Approximate values from a learned model for known or invented materials (not simulated directly).

* CCuNS (space group P6_3mc), hydrogen interstitial (H_i): ML-r2SCAN with HSE06 band edges (remark: further charges may be stable) transition level ε(0/-) measured from the VBM 1.1 eV
* F3Ir (space group R-3c), tellurium atom occupying a fluorine lattice site (TeF): ML-r2SCAN with HSE06 band edges (remark: further charges may be stable) transition level ε(0/-) measured from the VBM 2.4 eV
* Ag2CaPbS4 (space group Pmn2_1), nitrogen atom occupying a sulfur lattice site (NS): ML-r2SCAN with HSE06 band edges (remark: further charges may be stable) transition level ε(0/-) measured from the VBM 0.8 eV
* N3WY (space group C2/c), chromium atom occupying a tungsten lattice site (CrW): ML-r2SCAN with HSE06 band edges (remark: further charges may be stable) transition level ε(0/-) measured from the VBM 2.3 eV
* Fr3(TeO3)At (space group P3), Te vacancy: ML-r2SCAN with HSE06 band edges (remark: further charges may be stable) transition level ε(0/-) measured from the VBM 2.4 eV
* Ca3In2O4S8Y4 (space group P1), lithium atom occupying a calcium lattice site (LiCa): ML-r2SCAN with HSE06 band edges (remark: further charges may be stable) transition level ε(0/-) measured from the VBM 0.6 eV
* AgNbRb2S4 (space group Fddd), nitrogen atom occupying a sulfur lattice site (NS): ML-r2SCAN+rVV10 with HSE06 band edges (remark: further charges may be stable) transition level ε(0/-) measured from the VBM 1.1 eV
* PdSbY (space group F-43m), nitrogen atom occupying an antimony lattice site (NSb): ML-HSE (remark: further charges may be stable) transition level ε(0/-) measured from the VBM 0.1 eV
* Lu2Se4Sr (space group Pnma), lutetium vacancy defect (VLu): ML-r2SCAN+rVV10 with HSE06 band edges (remark: further charges may be stable) transition level ε(0/-) measured from the VBM 0.4 eV
* CaGe(BO3)2 (space group I-4), interstitial O: ML-r2SCAN with HSE06 band edges (remark: further charges may be stable) transition level ε(0/-) measured from the VBM 3.4 eV
* MoSe2 (space group P6_3/mmc), nickel atom occupying a molybdenum lattice site (NiMo): ML-r2SCAN+rVV10 with HSE06 band edges (remark: further charges may be stable) transition level ε(0/-) measured from the VBM 0.7 eV
* Ga2Mg3Sb4 (space group C2/c), magnesium-on-gallium antisite (MgGa): ML-r2SCAN with HSE06 band edges (remark: further charges may be stable) transition level ε(0/-) measured from the VBM 0.0 eV
* Ba2CaGe2O7 (space group P-421m), N on O's site: ML-DD-RSH-CAM (remark: further charges may be stable) transition level ε(0/-) measured from the VBM 4.2 eV
* CdMgSe2 (space group Pna2_1), copper atom occupying a cadmium lattice site (CuCd): ML-r2SCAN+rVV10 with HSE06 band edges (remark: further charges may be stable) transition level ε(0/-) measured from the VBM 1.4 eV
* CaGa2S4 (space group Fddd), As on S's site: ML-HSE (remark: further charges may be stable) transition level ε(0/-) measured from the VBM 1.6 eV
* Li2S (space group Fm-3m), interstitial sulfur (S_i): ML-r2SCAN+rVV10 with HSE06 band edges (remark: further charges may be stable) transition level ε(0/-) measured from the VBM 3.2 eV
* P2PtSi3 (space group P1), tin atom occupying a phosphorus lattice site (SnP): ML-r2SCAN with HSE06 band edges (remark: further charges may be stable) transition level ε(0/-) measured from the VBM 0.1 eV
* AlGa7Sb8 (space group F-43m), chromium atom occupying a gallium lattice site (CrGa): ML-HSE (remark: further charges may be stable) transition level ε(0/-) measured from the VBM 0.3 eV
* Ba3CaSi2 (space group Ibam), potassium atom occupying a barium lattice site (KBa): ML-r2SCAN with HSE06 band edges (remark: further charges may be stable) transition level ε(0/-) measured from the VBM 0.0 eV
* Ag9Bi4S11Tl (space group P1), nitrogen atom occupying a sulfur lattice site (NS): ML-r2SCAN with HSE06 band edges (remark: further charges may be stable) transition level ε(0/-) measured from the VBM 0.1 eV
* CsSb (space group P2_1/c), oxygen atom occupying an antimony lattice site (OSb): ML-r2SCAN+rVV10 with HSE06 band edges (remark: further charges may be stable) transition level ε(0/-) measured from the VBM 0.6 eV
* AlO4Ta (space group I4_1md), nitrogen atom occupying an oxygen lattice site (NO): ML-HSE (remark: further charges may be stable) transition level ε(0/-) measured from the VBM 1.6 eV
* AsF6Li (space group R-3), lithium vacancy defect (VLi): ML-r2SCAN with HSE06 band edges (remark: further charges may be stable) transition level ε(0/-) measured from the VBM 2.6 eV
* AgRbSe4 (space group P2_12_12_1), nitrogen atom occupying a selenium lattice site (NSe): ML-DD-RSH-CAM (remark: further charges may be stable) transition level ε(0/-) measured from the VBM 1.5 eV
* BiCsSn (space group P-1), bismuth vacancy defect (VBi): ML-HSE (remark: further charges may be stable) transition level ε(0/-) measured from the VBM 0.6 eV
* Ba2C2F3O6Y (space group Pbcn), oxygen vacancy defect (VO): ML-HSE (remark: further charges may be stable) transition level ε(0/-) measured from the VBM 6.4 eV
* Cu2S4SiZn (space group I-42m), lithium atom occupying a zinc lattice site (LiZn): ML-r2SCAN with HSE06 band edges (remark: further charges may be stable) transition level ε(0/-) measured from the VBM 0.1 eV
* O3Te (space group P6_322), selenium atom occupying an oxygen lattice site (SeO): ML-DD-RSH-CAM (remark: further charges may be stable) transition level ε(0/-) measured from the VBM 3.8 eV
* Cr5KSe8 (space group C2/m), selenium-on-potassium antisite (SeK): ML-r2SCAN+rVV10 with HSE06 band edges (remark: further charges may be stable) transition level ε(0/-) measured from the VBM 0.6 eV
* SrTiN2 (space group P4/nmm), Li on Sr's site: ML-r2SCAN with HSE06 band edges (remark: further charges may be stable) transition level ε(0/-) measured from the VBM 0.0 eV
* SSe3Si2 (space group Cm), nitrogen atom occupying a selenium lattice site (NSe): ML-r2SCAN+rVV10 with HSE06 band edges (remark: further charges may be stable) transition level ε(0/-) measured from the VBM 1.1 eV
* Mg2Se4Si (space group Pnma), lithium atom occupying a magnesium lattice site (LiMg): ML-r2SCAN with HSE06 band edges (remark: further charges may be stable) transition level ε(0/-) measured from the VBM 0.5 eV